| Compound | Method | Remark | n-type barrier height [eV] |
|---|---|---|---|
| interface between ScNiGa2 and InGaP2(001) | ML-r²SCAN with HSE06 band edges | this method failed a lab check | 0.6 |
| interface between W and AlGaN2(0001) | ML-r²SCAN with HSE06 band edges | this method failed a lab check | 1.6 |
| interface between Au5Sn and CdSe(10-10) | ML-r²SCAN with HSE06 band edges | this method failed a lab check | 0.1 |
| PdCu3 on AlGaAs2(001) | ML-r²SCAN with HSE06 band edges | this method failed a lab check | 1.0 |
| interface between LaPt2 and ZnO(10-10) | ML-r²SCAN with HSE06 band edges | this method failed a lab check | -0.2 |
| HfPt3 on ZnTe(001) | ML-r²SCAN with HSE06 band edges | this method failed a lab check | 1.3 |
| RuO2 on GaSb(110) | ML-r²SCAN with HSE06 band edges | this method failed a lab check | 0.4 |
| interface between ScPd3 and O-terminated diamond(111) | ML-r²SCAN with HSE06 band edges | this method failed a lab check | 4.1 |
| interface between ScRe2 and CdS(10-10) | ML-r²SCAN with HSE06 band edges | this method failed a lab check | 0.0 |
| LaTe on InAs(001) | ML-r²SCAN with HSE06 band edges | this method failed a lab check | -0.6 |
| interface between HfPd3 and Si(110), with segregated Be | ML-r²SCAN with HSE06 band edges | this method failed a lab check | 0.6 |
| interface between Hf3Si2 and c-BN(001) | ML-r²SCAN with HSE06 band edges | this method failed a lab check | 3.1 |
| ErPt3 on 6H-SiC(000-1) | ML-r²SCAN with HSE06 band edges | this method failed a lab check; 4f levels left out | 1.0 |
| interface between W and F-terminated diamond(100) | ML-r²SCAN with HSE06 band edges | this method failed a lab check | 1.2 |
| interface between TiB2 and 3C-SiC(100) | ML-r²SCAN with HSE06 band edges | this method failed a lab check | 0.3 |
| interface between Mo2N and GaAs(110) | ML-r²SCAN with HSE06 band edges | this method failed a lab check | 0.6 |
| NbCrN on GaN(000-1) | ML-r²SCAN with HSE06 band edges | this method failed a lab check | 0.9 |
| interface between Mo and N-terminated diamond(111) | ML-r²SCAN with HSE06 band edges | this method failed a lab check | 2.8 |
| interface between Hf3Ge2 and Ga2AsP(001) | ML-r²SCAN with HSE06 band edges | this method failed a lab check | 1.0 |
| MgCu2 on Si(110), with segregated Y | ML-r²SCAN with HSE06 band edges | this method failed a lab check | 0.5 |
| interface between LaSe and GaN(0001) | ML-r²SCAN with HSE06 band edges | this method failed a lab check | 0.2 |
| interface between Rh2Ge and Si(110), with segregated Al | ML-r²SCAN with HSE06 band edges | this method failed a lab check | 0.6 |
| interface between CaAl2 and Ge(110) | ML-r²SCAN with HSE06 band edges | this method failed a lab check | 0.5 |
| interface between Tl and AlGaN2(10-10) | ML-r²SCAN with HSE06 band edges | this method failed a lab check | 1.9 |
| NbPtSi on GaN(0001) | ML-r²SCAN with HSE06 band edges | this method failed a lab check | 1.0 |
| interface between TaPd3 and ZnO(000-1) | ML-r²SCAN with HSE06 band edges | this method failed a lab check | 0.5 |
| interface between SrGe and α-Ga2O3(0001) | ML-r²SCAN with HSE06 band edges | this method failed a lab check | 0.1 |
| interface between LaZn4 and Si(110) | ML-r²SCAN with HSE06 band edges | this method failed a lab check | 0.5 |
| Pd2B on Si(001), with segregated F | ML-r²SCAN with HSE06 band edges | this method failed a lab check | 0.6 |
| interface between Er and α-Ga2O3(11-20) | ML-r²SCAN with HSE06 band edges | this method failed a lab check; 4f levels left out | 0.3 |
| interface between HfPd3 and InAs(100) | ML-r²SCAN with HSE06 band edges | this method failed a lab check | -0.3 |
| interface between V3B2 and ZnS(001) | ML-r²SCAN with HSE06 band edges | this method failed a lab check | 1.1 |